{"compound": "chalcopyrite MgGeAs2 (001) on hexagonal CdSe (0001)B, fit 2", "method": "ML-r2SCAN+rVV10 with HSE06 band edges", "band offset VBM(MgGeAs2) − VBM(CdSe) [eV]": 0.8}